## Hf₅Ge₃ (P6₃/mcm), neutral hafnium vacancy, μ_Hf at the Hf-rich limit
ML-DFT-r2SCAN results
E_form: 2.0 eV

## SrLu₂S₄ (Pnma)
ML-DFT-r2SCAN results
isotope-pure κ_ph at T = 300 K, averaged over directions (BTE, r2SCAN): 3.0 W/(m K)

## NiGeO₃ (R3c)
ML-DFT-r2SCAN results
K_0: 233 GPa

## pyrite-type magnesium peroxide, fluorine replacing oxygen
ML-DFT-HSE06 results
remark: further charges may be stable
(0/+) donor level above the valence band: 1.2 eV

## P42/mnm Bi2MgO6(110) on P-3m1 BaMg2P2(0001)
ML-r²SCAN+rVV10 with HSE06 band edges results
hole barrier from Bi₂MgO₆ into BaMg₂P₂: -1.5 eV

## BeAl₂Se₄ (Pnma)
ML-DFT-r2SCAN results
ion-clamped dielectric constant: 6.6

## Ca(111) coating on Pt₂Si(100)
ML-r²SCAN+rVV10 results
remark: this method failed a lab check
work of interfacial separation per unit area: 3.0 J/m²

## single-layer phosphorene contacted by Ga(010)
ML-r²SCAN+rVV10 with HSE06 band edges results
remark: this method failed a lab check
electron Schottky barrier: 0.6 eV

## two-layer TaFeSe₃ slab
ML-r²SCAN+rVV10 results
remark: this method failed a lab check
separation work: 0.31 J/m²

## Si₂Se₃ (P1), temperature: 300
ML-r²SCAN+rVV10 results
isotope-pure κ_ph at T = 300 K, averaged over directions (BTE, r2SCAN): 1.7 W/(m K)

## V2CuAl3 (P63/mmc), (0001) surface
ML-RPBE results
oxygen adsorption energy calculated with the RPBE functional: -1.7 eV

## melt-quenched amorphous SiO₂-Ta₂O₅-SrO (37.3 mol% SrO and 20.5 mol% Ta₂O₅, balance SiO₂)
ML-DFT-r2SCAN results
remark: a learned potential made the glass
ΔE_form: -3.1 eV/atom

## Na₂Mo₃W₃N₉(001) (Cc)
ML-DFT-r2SCAN results
electron work function: 2.4 eV

## MoB(001) (I4₁/amd) on a BP(110) (F4̄3m) substrate
ML-r²SCAN+rVV10 with HSE06 band edges results
remark: this method failed a lab check
electron Schottky barrier: 1.1 eV

## crystalline NbZrN₂/a-HfSiO₄ gate stack, with 7 O/nm² at the interface
ML-DFT-r2SCAN results
remark: a learned potential made the glass
unrelaxed work of separation: 3.1 J/m²

## FeAs₂(001) (Pnnm) with a ZrTe₃(001) (P2₁/m) overlayer
ML-r²SCAN+rVV10 results
remark: this method failed a lab check
interface separation energy: 1.0 J/m²

## crystalline NbTaN₂/a-ZrO₂ gate stack
ML-DFT-r2SCAN results
remark: a learned potential made the glass
unrelaxed work of separation: 2.1 J/m²

## neodymium tantalate (NdTaO₄) (P2₁/c)
ML-r²SCAN+rVV10 results
enthalpy of formation: -3.5 eV/atom

## InBa₃SiTe₄Cl₃(101̄0) (P6₃)
ML-DFT-r2SCAN results
surface energy σ: 0.3 J/m²

## CsTaWO₆ (Imma), neutral cesium vacancy, μ_Cs at the Cs-rich limit
ML-DFT-r2SCAN results
E_form: 5.3 eV

## SiS2 (P21/c), Si vacancy
ML-DFT-HSE06 results
remark: further charges may be stable
(-/0) acceptor level above the valence band: 2.4 eV

## Ti₃C₂Bi(112̄4) (P6₃/mmc)
ML-DFT-r2SCAN results
electron work function: 3.7 eV

## RaCr₂O₆ (C2/m), at a temperature of 300 K
ML-DFT-r2SCAN results
isotopically pure κ_ph: 2.0 W/(m K)

## amorphous Hf65La24Al11 oxynitride with 10% N
ML-r²SCAN with HSE06's shift results
remark: a learned potential made the glass; this method failed a lab check
predicted E_g (Tauc): 4.4 eV